Surrogate-model predictions for known or invented materials

Formula	Space group	System	Functional	VBM depth below vacuum [eV]
SrZr$_{2}$O$_{5}$	Cmcm, orthorhombic	(010) surface, from the bulk band edges	ML-DFT-HSE06	6.76
BeP2	C2/c	(001) surface, from the bulk band edges	ML-DFT-HSE06	5.29
ZnNiMnO$_{4}$	P4$_{1}$22, tetragonal	(103) surface, from the bulk band edges	ML-DFT-HSE06	7.01
CdZnTe2	I-42d	(101) surface, from the bulk band edges	ML-DFT-HSE06	5.79
Sc$_{2}$NCl$_{3}$	Pbcn, orthorhombic	(100) surface, from the bulk band edges	ML-DFT-r2SCAN	7.47
SrSc2Ti2O8	R-3	(11-20) surface, from the bulk band edges	ML-DFT-HSE06	7.70
FeTaO$_{4}$	Cmmm, orthorhombic	(010) surface, from the bulk band edges	ML-DFT-HSE06	8.23
CaO	I4/mmm	(100) surface, from the bulk band edges	ML-DFT-r2SCAN	4.19
(110)-oriented Te2ZnGeS4 surface	Pmn2_1	from the bulk band edges	ML-DFT-HSE06	5.70
CdAlSiAs$_{3}$	P3$_{1}$, trigonal	(10$\bar{1}$0) surface, from the bulk band edges	ML-DFT-HSE06	5.25
GeIn$_{6}$Sc$_{2}$O$_{8}$	Fm$\bar{3}$m, cubic	(111) surface, from the bulk band edges	ML-DFT-HSE06	4.80
Na$_{5}$Hg$_{4}$As$_{8}$Cl$_{5}$	C2/m, monoclinic	(20$\bar{1}$) surface, from the bulk band edges	ML-DFT-HSE06	5.18